Calculated results with some random noise added

Task: estimate the approximate HSE06 result for the C_O-V_O complex in polar orthorhombic HfO2 (remark: the host may rearrange around C_O–v_O(+6); C_O–v_O(+6) may not be converged).
Answer: energy of the +6/+3 transition above the valence band top 2.22 eV

Q: What does approximate HSE06 give for an Al_Zr substitution paired with C at an O site in monoclinic ZrO2?
A: The ε(+2/+1) − E_V is 3.84 eV.